Wherever a method is named below, the value is a machine-learned estimate of what it would give, not a calculation or measurement. Some random noise has been added.

In estimated r2SCAN+rVV10, the interfacial work of separation (both surfaces relaxed, impurity retained by the one that binds it more strongly) associated with the Ag(111)/rutile-type GeO2(101) boundary decorated with a sheet density of 1.4e15 H atoms per cm² (remark: this method failed a lab check: a work of adhesion's change between two substrates) is 0.7 J/m2.
We report the estimated r2SCAN+rVV10 film-substrate work of separation (including relaxation, with the impurity remaining on the surface where it is more stable) for the Sn(100)/MoSi-ended A15-type Mo3Si(001) junction incorporating 9.5 atoms/nm² of H (remark: this method has passed no lab check, and failed one on pairs that react) as 0.8 J/m2.
The relaxed adhesion energy (work per area to split the interface, minimized over which surface keeps the impurity) that estimated r2SCAN assigns to Nb(110) deposited over B at 1/2 monolayer coverage on Zr-ended CaZrO3(010) (orthorhombic perovskite structure) (remark: not checked against measurements) is about 1.6 J/m2.
If you need the work of separation (relaxed, with the impurity staying on whichever surface gives the lower energy) for the Al3Sc(111)/HfC(001) (rock salt structure) interface after the addition of B at a coverage of 0.67 ML (remark: this method has passed no lab check, and failed one on pairs that react), estimated r2SCAN+rVV10 gives 3.4 J/m2.
For Ru(0001) on CrB-type TaB(111) with S at 2/3 monolayer coverage trapped beneath the film (remark: not checked against measurements), estimated r2SCAN gives the relaxed work of adhesion as about 1.6 J/m².
The work of separation after relaxation obtained with estimated r2SCAN+rVV10 for the Bi(0001)/Ti-ended Ti2AlN(0001) (211 MAX structure) stack with 13.1 atoms of B per square nanometre between the layers (remark: this method has passed no lab check, and failed one on pairs that react) is 1.23 J/m².
Next is a film of Pb(001) on TaSi2(10-11) (C40 structure) with Cl at a dose of 8.1e14 cm^-2 at the interface (remark: this method has passed no lab check, and failed one on pairs that react), where estimated r2SCAN+rVV10 puts the relaxed separation work (lower of the values for leaving the impurity on the film or on the substrate) at about 0.8 J/m2.
Here the film-substrate work of separation (including relaxation, with the impurity remaining on the surface where it is more stable) for the Pt(111)-on-andalusite-type Al2SiO5(101) interface carrying 5.3e14 F atoms per square centimetre (remark: not checked against measurements) is given by estimated r2SCAN as about 1.6 J/m².
Result for NiAl(110) deposited over 1.1e15 Si atoms per square centimetre on molybdenum disilicide-type MoSi2(001) (remark: not checked against measurements), estimated r2SCAN level, relaxed film-substrate work of separation: about 1.81 J/m².
Applied to Sn(100) on matlockite-type LaOBr(001) with N at an areal density of 3.9 nm^-2 trapped beneath the film (remark: this method failed a lab check: a work of adhesion's change between two substrates), estimated r2SCAN+rVV10 gives the interfacial work of separation (both surfaces relaxed, impurity retained by the one that binds it more strongly) as about 0.4 J/m2.
If you need the work of separation (relaxed separated slabs minus the joined interface, per unit area, with the impurity on its preferred side) for Mo(110)/Si-ended FeSi-type CoSi(111) with Si at an areal density of 2.0 nm^-2 between film and substrate (remark: not checked against measurements), estimated r2SCAN gives 3.3 J/m².
With the estimated r2SCAN+rVV10 functional, the relaxed work of separation (impurity left on the energetically preferred surface) for the K(110)/rhombohedral perovskite-type LaAlO3(11-20) junction incorporating 4.9 atoms of Mg per square nanometre (remark: this method failed a lab check: a work of adhesion's change between two substrates) works out to 0.66 J/m².
In the case of Pd(001) deposited over N at a dose of 8.5e14 cm^-2 on tugarinovite-type MoO2(100) (remark: not checked against measurements), the relaxed work of adhesion from estimated r2SCAN is 0.0 J/m².
For the separation energy per unit area (after relaxation, impurity kept on the side that minimizes the energy) for an overlayer of In(101) on sinoite-type Si2N2O(010) with an amount of S equivalent to 1.33 ML at the buried interface (remark: not checked against measurements), the estimated r2SCAN value is 0.68 J/m².
